Surrogate-model predictions.

Calculations on Ni7CoBa3H15 (Cmmm) with ML-DFT-r2SCAN yield a formation energy of -0.27 eV/atom.
With ML-r2SCAN+rVV10, we obtain for NiSr4BaTe3Se3 (P-3m1) (for T = 300 K) an isotopically pure lattice thermal conductivity of 2.63 W/(m K).
With ML-r2SCAN+rVV10, we obtain for Pm-3m HoHg(111) on Ima2 Sr2In2O5(100) (remark: this method failed a lab check) a work of separation of 3.93 J/m².
Calculations on AgBaP3O9 (P2_12_12_1) with ML-DFT-r2SCAN (remark: without LO-TO splitting) yield a highest zone-center phonon of 1281 cm-1.
Calculations on Hg14SnAg7BaB7Te30 (P1) with ML-DFT-r2SCAN yield a formation energy of -0.13 eV/atom.
Calculations on ZnC2S4 (I-4) with ML-DFT-r2SCAN yield a predicted band gap of 2.16 eV.
Calculations on La4C3(110) surface (I-43d) (from the bulk band edges) with ML-DFT-r2SCAN yield an ionization potential of 2.62 eV.
Calculations on P42/mnm IrO2(110) on P-4m2 InGaP2(001) [zincblende (100)] with ML-r2SCAN+rVV10 (remark: this method failed a lab check) yield a work of separation of 2.02 J/m².
With ML-HSE06+D3, we obtain for LiK2As3O9 (Pn-3) a static dielectric constant of 8.4.
With ML-DFT-r2SCAN, we obtain for an isolated Si solute atom in bcc calcium metal a heat of solution from its element of -0.38 eV.
Calculations on a film of a-Sn0.8Si0.2O2 on 4H-SiC with ML-r2SCAN with hybrid band edges (remark: a learned potential made the glass; this method failed a lab check) yield an electron barrier of -1.57 eV.
Calculations on Tl3Hf3Li3Se2S9 (P-1) with ML-DFT-HSE06 yield a predicted band gap of 1.50 eV.
With ML-r2SCAN+rVV10, we obtain for Ta2PtO7 (Pmmm) a formation energy of -2.31 eV/atom.
With an ML model of a dielectric-dependent hybrid+SOC, we obtain for the BaHfxTi1−xO3 (x = 0.25)/KTaO3 interface on a (001) Sr0.5Pb0.5Hf0.5Ti0.5O3 substrate (remark: this method failed a lab check) a hole barrier from the first layer into the second of 0.10 eV.
Calculations on non-crystalline Si0.42Al0.37Mg0.21Ox with ML-DFT-HSE06 (remark: a learned potential made the glass) yield a predicted gap with tail states of 5.43 eV.
With ML-DFT-r2SCAN, we obtain for Cs4K2Ge3F12 (C2/m) a hole mass of 3.6 m_e.
With ML-r2SCAN+rVV10 with HSE06 band edges, we obtain for a Fe(110) coating on MgTiO3(0001) (ilmenite structure) an electron barrier of 1.05 eV.
Calculations on TiO2(112) (I4_1/amd) deposited on monoclinic LaTaO4(011) with ML-r2SCAN+rVV10 with HSE06 band edges yield a valence offset (film less substrate) of -0.23 eV.
Calculations on Zr2SiNTe2 (P-4m2) with ML-DFT-r2SCAN yield a formation energy of -1.12 eV/atom.
With ML-r2SCAN+rVV10 with HSE06 band edges, we obtain for trigonal HfS2(0001) deposited on trigonal Pr2O3(0001) (remark: 4f levels left out) a valence offset (film less substrate) of -0.32 eV.
With ML-DFT-r2SCAN, we obtain for amorphous Fe52Co37Al11 (remark: a learned potential made the glass; the modulus is about 15% above a fully relaxed glass's) a Young's modulus of 154 GPa.
Calculations on Ba0.5Ca0.5HfO3/Ba0.5Pb0.5TiO3 on SrTiO3(001) with an ML model of a dielectric-dependent hybrid+SOC (remark: this method failed a lab check) yield an electron barrier from the first layer into the second of -2.09 eV.
With ML-DFT-r2SCAN, we obtain for a neutral S-site vacancy (V_S) in BiLiS2 (Cc) (S-rich) a formation energy of 1.73 eV.
With ML-DFT-r2SCAN, we obtain for non-crystalline Al0.5Ta0.3W0.2Ox (remark: a learned potential made the glass) a static dielectric constant of 10.5.
Calculations on Hf4Sc8Zn6Ge3Pd3 (Cmmm) with ML-DFT-r2SCAN yield a predicted band gap of 0.00 eV.
Calculations on Ir2Ge5(20-1) surface (C2/c) with ML-RPBE yield an adsorption energy of OH by RPBE of -0.11 eV.
With ML-DFT-r2SCAN, we obtain for Pt3Ba on amorphous SiO2 (remark: a learned potential made the glass) a unrelaxed work of separation of 1.09 J/m².
With ML-r2SCAN+rVV10, we obtain for the (210) surface of SnO2 (Fd-3m) a surface energy of 1.23 J/m2.
Calculations on La3BC2N (Cmcm) with ML-DFT-r2SCAN yield a formation energy of -0.73 eV/atom.
Calculations on Pt3Be on top of a-HfSiO4 with ML-DFT-r2SCAN (remark: a learned potential made the glass) yield a unrelaxed work of separation of 1.13 J/m².
With ML-r2SCAN with HSE06 band edges, we obtain for Si(111) covered by V2C, with Ba segregation (remark: this method failed a lab check) an electron barrier of 0.29 eV.
With ML-r2SCAN+rVV10, we obtain for 1L-ZrS3 on a Ru(11-20) electrode a unrelaxed work of separation of 5.13 J/m².